Surrogate-model predictions for materials that may not exist:

We ran ML-r2SCAN on Ba2Au4Ga3Al [P-4m2, #115] and found that its elastic stiffness constant C33 is 87 GPa.
We ran ML-r2SCAN on Hf3ZnAs2 [Immm, #71] and found that its elastic stiffness constant C33 is 226 GPa.